ML estimates for materials that may not exist (not simulated directly).

Calculations on AgPdO(PO4) (space group P-1, triclinic) with ML-r²SCAN (remark: without LO-TO splitting) yield a top zone-centre optical mode of 1008 cm-1.

With ML-r²SCAN+U, we obtain for tetragonal strontium nickel tungstate (remark: without LO-TO splitting) a top zone-centre optical mode of 849 cm-1.

With ML-r²SCAN+U, we obtain for CaCu3O4 (space group Cmmm) (remark: without LO-TO splitting) a top zone-centre optical mode of 628 cm-1.

With ML-r²SCAN+U, we obtain for SrAlV2PO10 (space group R3c, rhombohedral) (remark: without LO-TO splitting) a top zone-centre optical mode of 1103 cm-1.

Calculations on strontium gallate (SrGa2O4) (space group P2_1, monoclinic) with ML-r²SCAN (remark: without LO-TO splitting) yield a top zone-centre optical mode of 780 cm-1.

With ML-r²SCAN, we obtain for Zr4Pd2N (space group Fd-3m, cubic) (remark: without LO-TO splitting) a top zone-centre optical mode of 472 cm-1.

Calculations on LiInMo2O8 (space group C2/c) with ML-r²SCAN (remark: without LO-TO splitting) yield a top zone-centre optical mode of 909 cm-1.

With ML-r²SCAN+rVV10, we obtain for Ag2SnTeS2 (space group Cmc21) (remark: without LO-TO splitting) a top zone-centre optical mode of 339 cm-1.

With ML-r²SCAN, we obtain for Hf2Ti2Bi3 (space group P4/n, tetragonal) (remark: without LO-TO splitting) a top zone-centre optical mode of 233 cm-1.

With ML-r²SCAN+rVV10, we obtain for La4AsP2N (space group Cmcm, orthorhombic) (remark: without LO-TO splitting) a top zone-centre optical mode of 442 cm-1.

With ML-r²SCAN, we obtain for RbErS2 (space group R-3m, rhombohedral) (remark: without LO-TO splitting) a top zone-centre optical mode of 280 cm-1.

Calculations on MgV2O4 (space group I4_1/a, tetragonal) with ML-r²SCAN+U (remark: without LO-TO splitting) yield a top zone-centre optical mode of 667 cm-1.

Calculations on YMoO4 (space group C2, monoclinic) with ML-r²SCAN+U (remark: without LO-TO splitting) yield a top zone-centre optical mode of 809 cm-1.

With ML-r²SCAN, we obtain for SrFe3Hg2Bi2As6 (space group I4_1/amd, tetragonal) (remark: without LO-TO splitting) a top zone-centre optical mode of 253 cm-1.

Calculations on Sc2InGaSe6 (space group P-1, triclinic) with ML-r²SCAN (remark: without LO-TO splitting) yield a top zone-centre optical mode of 294 cm-1.

With ML-r²SCAN, we obtain for Ba16O15Te (space group Im-3m) (remark: without LO-TO splitting) a top zone-centre optical mode of 394 cm-1.

Calculations on La3MgBi5 (space group P6_3/mcm, hexagonal) with ML-r²SCAN+rVV10 (remark: without LO-TO splitting) yield a top zone-centre optical mode of 214 cm-1.

With ML-r²SCAN, we obtain for LiCa2ReN4 (space group P2_1/m, monoclinic) (remark: without LO-TO splitting) a top zone-centre optical mode of 970 cm-1.

With ML-r²SCAN, we obtain for Zr3SnC (space group Pm-3m, cubic) (remark: without LO-TO splitting) a top zone-centre optical mode of 536 cm-1.

Calculations on SnGeSiS6 (space group P2_1/c, monoclinic) with ML-r²SCAN+rVV10 (remark: without LO-TO splitting) yield a top zone-centre optical mode of 562 cm-1.

With ML-r²SCAN+rVV10, we obtain for LuAl3Te6 (space group P-31c, trigonal) (remark: without LO-TO splitting) a top zone-centre optical mode of 384 cm-1.

Calculations on C7H8N2O4S (space group P-1, triclinic) with ML-r²SCAN+rVV10 (remark: without LO-TO splitting) yield a top zone-centre optical mode of 3315 cm-1.

With ML-r²SCAN, we obtain for iridium tribromide (IrBr3) (space group Fd-3m, cubic) (remark: without LO-TO splitting) a top zone-centre optical mode of 237 cm-1.

With ML-HSEsol, we obtain for Ge3Sb4Te3S6 (space group Pnma) (remark: without LO-TO splitting) a top zone-centre optical mode of 348 cm-1.

Calculations on AgMnS2 (space group P6_3/mmc, hexagonal) with ML-r²SCAN (remark: without LO-TO splitting) yield a top zone-centre optical mode of 373 cm-1.

Calculations on K3NaTb3SmPd4O12 (space group C2/m) with ML-r²SCAN (remark: without LO-TO splitting) yield a top zone-centre optical mode of 664 cm-1.

Calculations on Y3SbO7 (space group C222_1, orthorhombic) with ML-r²SCAN+U (remark: without LO-TO splitting) yield a top zone-centre optical mode of 825 cm-1.

Calculations on K3ReO5 (space group Cmcm, orthorhombic) with ML-r²SCAN (remark: without LO-TO splitting) yield a top zone-centre optical mode of 904 cm-1.

Calculations on K3Fe5(PO4)6 (space group C2/c, monoclinic) with ML-r²SCAN+U (remark: without LO-TO splitting) yield a top zone-centre optical mode of 1213 cm-1.

With ML-r²SCANh, we obtain for NaBS2 (space group P4/ncc) (remark: without LO-TO splitting) a top zone-centre optical mode of 880 cm-1.

Calculations on Sb6WO12 (space group R-3) with ML-HSE06 (remark: without LO-TO splitting) yield a top zone-centre optical mode of 897 cm-1.

Calculations on MgCd2Se3 (space group Cmc2_1, orthorhombic) with ML-r²SCAN+rVV10 (remark: without LO-TO splitting) yield a top zone-centre optical mode of 286 cm-1.